ML-r2SCAN gives NdTaN2 [Pmmn] (remark: 4f levels left out) an estimated E_g of 0.0 eV.
ML-r2SCAN+rVV10 predicts that melt-quenched amorphous Al0.52Zr0.31Hf0.17O1.539N0.134 (remark: a learned potential made the glass) has a ΔE_f of -3.3 eV atom⁻¹.